## Ge1 Se2 Sn1 [Fd-3m]
ML-r2SCAN+rVV10 results
shear modulus G: 33.2 GPa